ML estimates (not calculations):

Formula  Space group  Functional  Result
C3 Cd5 N8 W6 Zr6  Pm$\bar{3}$m  ML-r2SCAN  volume 13.1 Å³/atom
I4/mmm CaO2(001) on Pm-3m BaSnO3(110)  -  ML-r2SCAN+rVV10  interface dipole -0.05 eV
Cr1 Ni1 Ru1 V1  Pmmm  ML-r2SCAN  absorption of a small sphere in water (400 to 700 nm) 7.68 μm²/μm³
Ag3 Al3 Br6 Gd1 I12 Li3  R3  ML-r2SCAN+rVV10  electron mass (along c) 31 m_e
Bi2 Hf1 O6 Pt1  P2$_1$/c  ML-r2SCAN  hydrostatic bulk modulus 139 GPa
Ba2SrSiAu3  Fmmm  ML-r2SCAN  cohesive energy 3.68 eV/atom
Mg1 Te2 Zn1  I$\bar{4}$2d  ML-r2SCAN and r2SCAN+rVV10  ionic permittivity 2.39
Bi1 Ti1 Y1 Zr1  P$\bar{6}$m2  ML-r2SCAN+rVV10  interband ε2 (0.75 eV) 35.4